Estimated by a model fitted to DFT

Compound & Space group & System & Theory & Result \\
\hline
TiO2 & I41/amd & As migration by the vacancy mechanism, anatase, on O's site, paired with a vacancy of O, charge +1 & ML-predicted HSE06 & hopping barrier for long-range diffusion 2.32 eV \\
C & Fd-3m & Sc atom at an interstitial site [+1], diamond-cubic & ML-estimated HSE06 & rate-limiting migration barrier 2.48 eV \\
SiC & F-43m & vacancy-mediated O diffusion, 3C, on C's site, paired with a vacancy of C, charge -2 & ML-estimated HSE06 & activation energy for migration 4.24 eV \\
ZnO & - & La substituting Zn and migrating via a Zn vacancy with charge -1, wurtzite & ML-HSE06 & migration energy 1.62 eV \\
zinc-blende ZnS & - & diffusing Si interstitials carrying total charge 0 & estimated r2SCAN & activation energy for migration 0.84 eV \\
tetragonal ZrO2 & - & -2 state of C_O bound to a nearest-neighbour O vacancy & surrogate r2SCAN & activation energy for migration 2.73 eV \\